Surrogate-model predictions

{"formula": "Pm-3m BaNbO3(100) on R-3m NaErS2(10-14)", "xc": "estimated r2SCAN+rVV10", "remark": "this method failed a lab check: work of separation", "work of separation [J/m²]": 1.83}
{"formula": "cubic Pd13Te3(100)/tetragonal NiF2(100)", "xc": "estimated r2SCAN+rVV10", "remark": "this method failed a lab check: work of separation", "work of separation [J/m²]": 0.75}
{"formula": "R-3 ZnTiO3(10-14) on I-42d SiO2(001)", "xc": "estimated r2SCAN+rVV10", "work of separation [J/m²]": 2.32}
{"formula": "orthorhombic AgCuS(001)/cubic ZnS(111)A", "xc": "estimated r2SCAN+rVV10", "work of separation [J/m²]": 1.59}
{"formula": "CsCl-type NdZn(100)/hexagonal YB2(10-11)", "xc": "estimated r2SCAN+rVV10", "work of separation [J/m²]": 2.41}
{"formula": "fcc Ag(111)/tetragonal Cu2CdGeSe4(001)", "xc": "estimated r2SCAN+rVV10", "remark": "this method failed a lab check: work of separation", "work of separation [J/m²]": 0.86}
{"formula": "hexagonal Tc(10-11)/β-PbF2(111)", "xc": "estimated r2SCAN+rVV10", "remark": "this method failed a lab check: work of separation", "work of separation [J/m²]": 1.02}
{"formula": "P4/mmm TiAl(101) on P4/nmm LaSF(001)", "xc": "estimated r2SCAN+rVV10", "remark": "this method failed a lab check: work of separation", "work of separation [J/m²]": 1.38}